Estimates, from a fitted model

# ML-estimated modulus of elasticity [gigapascals]
Ta0.3Fe0.7 (P63/mmc) = 278
Ag$_{7}$KS$_{4}$ = 36.5
Gd$_{2}$SO$_{1.9}$Se$_{0.1}$ = 153
Os$_{8}$In = 441
Eu$_{0.95}$As$_{0.05}$O$_{0.96}$ = 132
Ba0.92Ni4Sb8.1Sn3.9 = 109
La0.99Dy0.01Ge = 93
Cu2Ga0.02Ge0.98Se3 = 58
Ru$_{3}$Ta$_{3}$S$_{10}$ = 99
Ta$_{4}$CoN$_{9}$H$_{5}$ = 183
Mg$_{3}$Sb$_{1.3}$As$_{0.2}$Bi$_{0.49}$Te$_{0.01}$ = 40.3
Ir0.85Rh0.15 = 501
V$_{3}$B = 333
CoNbSb = 181
Hg$_{0.6}$Mg$_{2.4}$As$_{1.5}$Bi$_{0.49}$Se$_{0.01}$ = 56
TaClN = 96
V$_{2.8}$Cr$_{0.2}$Ga = 173
Ba$_{0.42}$Ni$_{4}$Sb$_{3.7}$Sn$_{8.3}$ = 103
TiN$_{0.485}$C$_{0.485}$ = 490
GaTi$_{3}$C = 248
Ti0.5184Nb0.0216Ta0.22V0.24C (Fm-3m) = 486
Ho$_{2}$MgMn = 65
SiBMo = 433
SiIr$_{9}$ (C2/m) = 386
Er0.667Yb0.667Lu0.2668Y0.4002Si2O7 (C2/m) = 188
BaGeCr$_{2}$O$_{8}$ = 76
Ba2SnGe2 = 52
CMn2Ga = 200
MnZr$_{6}$SiC$_{4}$ = 273
AlHf$_{4}$TiN$_{4}$ = 319
PbAl$_{5}$ = 61
Sm$_{2}$CaO$_{4}$ = 150